Rough figures, taken from calculations and perturbed at random

approximate DFT-HSE06 gives a tantalum-on-hafnium substitution adjacent to a nitrogen-on-oxygen substitution in HfO2 (space group Pca21, No. 29) (remark: the host may rearrange around N_O–Ta_Hf(+6); N_O–Ta_Hf(+6) may not be converged; the host may rearrange around N_O(+5); N_O(+5) may not be converged) an E_bind (energy cost of separating the pair) for (N_O–Ta_Hf)^+6 from N_O^+5 + Ta_Hf^+1 of -0.2 eV.